These calculated values have been blurred a little, so none is exact.

Result for a C–O defect pair (C(Al)–O(i)) in corundum (alumina), approximate HSE06 level, association energy (neutral defects, positive = bound): 2.73 eV.
The short answer is that the approximate HSE06 association energy (neutral defects, positive = bound) for C on N's site next to a vacancy of N in wurtzite GaN (P63mc) is 2.78 eV.
For the association energy (neutral defects, positive = bound) for a N–H defect pair (N(O)–H(i)) in alpha-quartz germanium dioxide (P3121), the approximate HSE06 value is 4.16 eV.
The approximate HSE06 prediction for the association energy (neutral defects, positive = bound) of an Al–Al defect pair (Al(Si)–Al(Si)) in 3C-silicon carbide (remark: Al_Si(0) may not be converged) is about -0.57 eV.
Turning to a C–O defect pair (C(Si)–O(i)) in 4H-silicon carbide (remark: C_Si–O_i can rearrange into a lower defect), the approximate HSE06 association energy (neutral defects, positive = bound) amounts to 0.74 eV.
Question: For Zn on Ga's site next to Zn on Ga's site in InGaZnO4 (P2/m, an ordered alloy), what is the association energy (neutral defects, positive = bound) in approximate HSE06? Answer: about 0.0 eV.
For the association energy (neutral defects, positive = bound) of F on O's site next to a vacancy of La in hexagonal La2O3 (P-3m1) (remark: the host may rearrange around F_O–v_La(0); F_O–v_La can rearrange into a lower defect; a level of F_O(0) may be missing; the host may rearrange around v_La(0)), approximate HSE06 yields 4.08 eV.
According to approximate HSE06, the association energy (neutral defects, positive = bound) for a Mg–Sn defect pair (Mg(Ga)–Sn(Ga)) in gallium arsenide equals 1.79 eV.
Next is a N–N defect pair (N(Se)–N(Se)) in zinc selenide, where approximate HSE06 puts the association energy (neutral defects, positive = bound) at about 0.23 eV.
